Mg2CuIr3Ti2 [#156]; ML-DFT (r2SCAN) (remark: probably metallic, and in good metals electrons carry most of the heat); minimum lattice contribution to the thermal conductivity 0.88 W m⁻¹ K⁻¹
CuIrBa2N [#123]; ML-r2SCAN+rVV10 (remark: probably metallic, and in good metals electrons carry most of the heat); minimum lattice contribution to the thermal conductivity 0.541 W m⁻¹ K⁻¹
CoS [#131]; ML-DFT (r2SCAN) (remark: probably metallic, and in good metals electrons carry most of the heat); minimum lattice contribution to the thermal conductivity 0.698 W m⁻¹ K⁻¹
AgIr2Sc3 [#123]; ML-DFT (r2SCAN) (remark: probably metallic, and in good metals electrons carry most of the heat); minimum lattice contribution to the thermal conductivity 0.783 W m⁻¹ K⁻¹